Machine-learning estimates for known or invented materials

We ran ML-r²SCAN+rVV10 on P63/m Si3N4(11-20) on Pnma SnSe(100), fit 2 (remark: this method failed a lab check) and found that its work of separation is 1.40 J m⁻².

When I4/m Zr5Te4(110) on R-3m Bi(0001) is calculated with ML-r²SCAN+rVV10 (remark: this method failed a lab check), the work of separation is 0.51 J m⁻².

When rhombohedral Pd$_{20}$Te$_7$(11-20) on top of 2H-AgAlO$_2$(10-10) is calculated with ML-r²SCAN+rVV10 (remark: this method failed a lab check), the work of separation is 1.02 J m⁻².

We ran ML-r²SCAN+rVV10 on P41212 TeO2(101) on C2/m MnPS3(001) (remark: this method failed a lab check) and found that its work of separation is 0.24 J m⁻².

When cubic Mg$_3$NF$_3$(100) on top of hexagonal CuS(0001) is calculated with ML-r²SCAN+rVV10 (remark: this method failed a lab check), the work of separation is 1.01 J m⁻².

We ran ML-r²SCAN+rVV10 on rock-salt NaI(100) on top of trigonal Hf$_2$N$_2$S(01-11) (remark: this method failed a lab check) and found that its work of separation is 0.39 J m⁻².

We ran ML-r²SCAN+rVV10 on cubic TiN(100) on top of orthorhombic BaGeO$_3$(001) (remark: this method failed a lab check) and found that its work of separation is 0.75 J m⁻².

When cubic NbC(100) on top of hexagonal SrPd$_5$(10-10) is calculated with ML-r²SCAN+rVV10 (remark: this method failed a lab check), the work of separation is 2.65 J m⁻².

When hexagonal VB$_2$(10-12) on top of cubic NaCl(100) is calculated with ML-r²SCAN+rVV10 (remark: this method failed a lab check), the work of separation is 0.74 J m⁻².

When tetragonal CrO$_2$(110) on top of orthorhombic V$_2$B$_3$(111) is calculated with ML-r²SCAN+rVV10 (remark: this method failed a lab check), the work of separation is 3.35 J m⁻².

When hexagonal Zr$_3$Al$_3$C$_5$(0001) on top of orthorhombic K$_2$PtS$_2$(013), lattice match 2 is calculated with ML-r²SCAN+rVV10 (remark: this method failed a lab check), the work of separation is 1.13 J m⁻².

When tetragonal Ti$_2$N(210) on top of hexagonal WC(10-10), lattice match 2 is calculated with ML-r²SCAN+rVV10 (remark: this method failed a lab check), the work of separation is 5.05 J m⁻².

We ran ML-r²SCAN+rVV10 on cubic SrZrO$_3$(110) on top of hexagonal Al$_5$C$_3$N(0001) (remark: this method failed a lab check) and found that its work of separation is 1.08 J m⁻².

When cubic YPt$_3$(111) on top of tetragonal Bi$_2$O$_2$Se(112) is calculated with ML-r²SCAN+rVV10 (remark: this method failed a lab check), the work of separation is 1.69 J m⁻².

We ran ML-r²SCAN+rVV10 on rutile RuO$_2$(110) on top of cubic CsCl(110) (remark: this method failed a lab check) and found that its work of separation is 0.61 J m⁻².

We ran ML-r²SCAN+rVV10 on cubic MgSe$_2$(100) on top of orthorhombic Si$_2$CN$_4$(100) (remark: this method failed a lab check) and found that its work of separation is 0.76 J m⁻².